Estimated by a model fitted to DFT

crystal & system & method & remark & +2/+1 charge-state transition energy above the VBM [eV] \\
\hline
monoclinic HfO2 & C substituting for Hf paired with a Sn atom occupying a Hf site & ML-HSE06 & shallow levels aren't counted & 0.46 \\